{"compound": "Cu2CdSiTe4", "space_group": "Pmn21", "system": "P on Si's site, in the growth that favours it most", "method": "ML-r2SCAN with HSE06 band edges", "remark": "further charges may be stable", "formation energy with Fermi level in mid gap [eV]": 1.8}
{"compound": "tetragonal Cu2ZnSiTe4", "space_group": "I-42m, #121", "system": "F(Te) defect, in the growth that favours it most", "method": "ML-r2SCAN+rVV10 with HSE06 band edges", "remark": "further charges may be stable", "formation energy with Fermi level in mid gap [eV]": 2.2}
{"compound": "rhombohedral Sr2CuO2Br", "space_group": "R-3m, #166", "system": "La(Sr) defect, in the growth that favours it most", "method": "ML-r2SCAN with HSE06 band edges", "remark": "further charges may be stable", "formation energy with Fermi level in mid gap [eV]": 1.1}
{"compound": "rhombohedral In2AsP", "space_group": "R3m, #160", "system": "Si(As) defect, in the growth that favours it most", "method": "ML-r2SCAN+rVV10 with HSE06 band edges", "remark": "further charges may be stable", "formation energy with Fermi level in mid gap [eV]": 1.1}
{"compound": "triclinic RaZnAu3F14", "space_group": "P1, #1", "system": "Si(i) defect, in the growth that favours it most", "method": "ML-r2SCAN+rVV10 with HSE06 band edges", "remark": "further charges may be stable", "formation energy with Fermi level in mid gap [eV]": 4.7}
{"compound": "tetragonal HgCd3Te4", "space_group": "I-42m, #121", "system": "Vac(Te) defect, in the growth that favours it most", "method": "ML-r2SCAN+rVV10 with HSE06 band edges", "remark": "further charges may be stable", "formation energy with Fermi level in mid gap [eV]": 1.7}
{"compound": "cubic mercuric sulfide", "space_group": "F-43m, #216", "system": "H(i) defect, in the growth that favours it most", "method": "ML-r2SCAN+rVV10 with HSE06 band edges", "remark": "further charges may be stable", "formation energy with Fermi level in mid gap [eV]": 0.4}
{"compound": "rhombohedral hafnium disulphide", "space_group": "R-3m, #166", "system": "Ge(S) defect, in the growth that favours it most", "method": "ML-r2SCAN+rVV10 with HSE06 band edges", "remark": "further charges may be stable", "formation energy with Fermi level in mid gap [eV]": 2.2}
{"compound": "triclinic LiHgSe2", "space_group": "P-1, #2", "system": "Si(Se) defect, in the growth that favours it most", "method": "ML-r2SCAN with HSE06 band edges", "remark": "further charges may be stable", "formation energy with Fermi level in mid gap [eV]": 2.9}
{"compound": "rhombohedral beryllium carbonate", "space_group": "R-3c, #167", "system": "Na(i) defect, in the growth that favours it most", "method": "ML-r2SCAN with HSE06 band edges", "remark": "further charges may be stable", "formation energy with Fermi level in mid gap [eV]": 4.1}
{"compound": "BiVO4", "space_group": "I41/amd", "system": "F on O's site, in the growth that favours it most", "method": "ML-r2SCAN with HSE06 band edges", "remark": "further charges may be stable", "formation energy with Fermi level in mid gap [eV]": 0.0}
{"compound": "hexagonal tungsten sulfide selenide", "space_group": "P-6m2, #187", "system": "F(S) defect, in the growth that favours it most", "method": "ML-r2SCAN+rVV10 with HSE06 band edges", "remark": "further charges may be stable", "formation energy with Fermi level in mid gap [eV]": 1.9}